Estimated by a model fitted to DFT

estimated r2SCAN+rVV10 gives Pm-3m PrB6(111) on P-3m1 Ba5Nb4O15(0001) (remark: this method failed a lab check: work of separation) a work of separation of 0.95 J/m². estimated r2SCAN+rVV10 gives the orthorhombic Ba3GeO(010)/orthorhombic AlGaN2(100) [wurtzite (11-20)] interface a work of separation of 1.26 J/m².